Estimates for ideal, clean interfaces

With ML-predicted r²SCAN+rVV10, we obtain for ErAs(100) with an ErMg(100) overlayer a W_sep of 2 J/m².
Calculations on RuGa2(111) with a FePt(101) overlayer with ML-predicted r²SCAN+rVV10 (remark: this method failed a lab check: work of separation) yield a W_sep of 2.9 J/m².
With ML-predicted r²SCAN+rVV10, we obtain for Ag(100) with a ZrGe2(010) overlayer a W_sep of 2.2 J/m².
With ML-predicted r²SCAN+rVV10, we obtain for K2PtCl6(110) with a VFeSb(110) overlayer a W_sep of 1.5 J/m².
With ML-predicted r²SCAN+rVV10, we obtain for Ag3PS4(010) with a Hf(10-10) overlayer (remark: this method failed a lab check: work of separation) a W_sep of 3 J/m².
With ML-predicted r²SCAN+rVV10, we obtain for Ta2N(0001) with a LaPd3(111) overlayer a W_sep of 3.9 J/m².
With ML-predicted r²SCAN+rVV10, we obtain for Na2PtO2(011) with a Ti3O(10-10) overlayer (remark: this method failed a lab check: work of separation) a W_sep of 2.5 J/m².
With ML-predicted r²SCAN+rVV10, we obtain for CuAlS2(110) with a SiC2N4(110) overlayer a W_sep of 0.4 J/m².